Learned estimates of DFT results for possibly hypothetical materials (not calculations)

ML-r2SCAN run on La₂YGe₆N₁₁ [P4bm, No. 100] finished: shear modulus = 70 GPa
ML-r2SCAN run on Zr₆₀Ti₅Al₉In₆ [P6̄m2, No. 187] finished: shear modulus = 50 GPa
ML-r2SCAN run on KSi₄N₅ [R3̄m, No. 166] finished: shear modulus = 105 GPa
ML-r2SCAN run on GeAs₂O₇ [P1̄, No. 2] finished: shear modulus = 45 GPa
ML-r2SCAN run on Sc3Mn3Ga9Co9Au2 [C2/m] finished: shear modulus = 62 GPa
ML-r2SCAN run on MgTi₂ZrIr₂Al₂ [P4̄m2, No. 115] finished: shear modulus = 73 GPa
ML-r2SCAN run on LuScZnSi₂O₈ [P2₁, No. 4] finished: shear modulus = 64 GPa
ML-r2SCAN+U run on MgCu₇Ag₄W₂O₂₀ [P1̄, No. 2] finished: shear modulus = 38 GPa
ML-r2SCAN run on FeGeGa30 [C2] finished: shear modulus = 31 GPa
ML-r2SCAN run on Cr₅MnB₁₈ [P3m1, No. 156] finished: shear modulus = 249 GPa
ML-r2SCAN run on Ca2Hf2CuNi3Sb5 [Pccm] finished: shear modulus = 40 GPa
ML-r2SCAN run on K₃TaNb₂B₆O₁₈ [Fmmm, No. 69] finished: shear modulus = 37 GPa
ML-r2SCAN run on MgRhKGa [Pmmm, No. 47] finished: shear modulus = 14 GPa
ML-r2SCAN+rVV10 run on YNi₄As₂ [P4₂/mnm, No. 136] finished: shear modulus = 73 GPa
ML-r2SCAN run on V₁₄Mo₃₁N₄₈ [P3̄1m, No. 162] finished: shear modulus = 211 GPa
ML-r2SCAN run on BaCrFe3Co4P5 [P2] finished: shear modulus = 73 GPa
ML-r2SCAN+rVV10 run on Ba₂OS [P3₁21, No. 152] finished: shear modulus = 19 GPa
ML-r2SCAN+rVV10 run on HgZn₂Be₂S₅ [P2/c, No. 13] finished: shear modulus = 36 GPa
ML-r2SCAN run on Ga₂W [Fd3̄m, No. 227] finished: shear modulus = 96 GPa
ML-r2SCAN run on ScGaS₃ [P6₁, No. 169] finished: shear modulus = 22 GPa
ML-r2SCAN run on Sr₂Ca₄Pt₂Pb₄Au₇ [P3̄, No. 147] finished: shear modulus = 21 GPa
ML-r2SCAN+rVV10 run on Gd8Mg3HgS16 [P-4m2] finished: shear modulus = 26 GPa
ML-r2SCAN run on Ca₃AlPS₃ [P4/mmm, No. 123] finished: shear modulus = 43 GPa
ML-r2SCAN+rVV10 run on CrSeI [Pmmn, No. 59] finished: shear modulus = 20 GPa